Neither calculated nor measured, every value below is a machine-learned model's estimate of what the named method would find. Some random noise has been added.

The solute segregation energy (energy with the dopant at its preferred interface site less that with it in the semiconductor) that ML-r2SCAN assigns to the Er2Pt/SiGe(110) heterointerface hosting Al at an interstitial site (remark: an idealized interface) is -2.7 eV.
ML-HSE06 binding energy (energy released when two neutral defects form a neutral pair) for the first-neighbour pair formed by a single Mg vacancy and Sc at a site normally held by Mg in rock-salt MgO: about 4.73 eV.
If ML-HSE06 is used for Si (Fd-3m) with interstitial O sitting right next to substitutional Co, the resulting neutral-pair binding energy is 0.8 eV.
Question: For Pt(111) on Ta3N5(110) (pseudobrookite structure) with O impurities at 8.9e14 cm⁻² where the two meet (remark: not checked against measurements), what is the relaxed separation energy per unit area in ML-r2SCAN? Answer: 0.7 J/m2.
System: an empty F lattice site and substitutional Si on the Ca site in adjacent positions in the fluorite CaF2 lattice; functional: ML-HSE06; binding energy (separated minus paired, all defects neutral): -1.2 eV.
Note on the Sb-on-Ge substitution at the Ge(111) face beneath a layer of TiSi (remark: an idealized interface): interface segregation energy (lowest-energy interface site minus semiconductor bulk site) with ML-r2SCAN is -0.7 eV.
Method: ML-r2SCAN; property: work of adhesion (energy per area to part the interface into relaxed surfaces, leaving the impurity where the energy is lower); structure: Ni(111) on Si3N4(0001) (β-silicon nitride structure) with 6.0 Cl atoms per square nanometre between them (remark: not checked against measurements); value: 0.05 J/m².
The relaxed work of adhesion obtained with ML-r2SCAN for an interface holding 9.2e14 atoms/cm² of F between TiAl(101) and baddeleyite-type HfO2(-111) (remark: not checked against measurements) is about 0.4 J/m².
Note on C substituting for Si in the interfacial region of Ti2Pd/Si(110) (remark: an idealized interface): best-site segregation energy with ML-r2SCAN is -1.94 eV.
What does ML-HSE06 give for the trapping energy (energy released when the neutral cluster binds one more neutral interstitial) of C at an interstitial site bound to a monovacancy with one C substituted in its first shell in Si (Fd-3m)? 5.08 eV.
In ML-HSE06, the defect-pair binding energy (all species neutral, positive for attraction) associated with bixbyite Y2O3 containing an interstitial Mo atom and P on the Y sublattice as nearest neighbours is 2.8 eV.
